Machine-learning estimates for known or invented materials:

orthorhombic BaSr3In2Cu4 [Pmm2]; ML-r²SCAN; mass density 5.26 g/cm³
monoclinic Mg2P2N6 [C2/m]; ML-r2SCAN+rVV10 shifted to the HSE06 gap; estimated energy difference ΔE (absorption onset minus band gap) 0.634 eV
monoclinic La4Sc5AlCu2Sn5 [C2/m]; ML-r²SCAN; imaginary part of the dielectric function at 633 nm 17.9
tetragonal K4CdV5O15Br [P4]; ML-r2SCAN with spin–orbit coupling; energy separation of the spin-split conduction bands 0.0 meV